Within ML-r2SCAN+U, K4Ga2O5 (P21/c) is found to have a phonon free energy at 298 K of 8 meV/atom.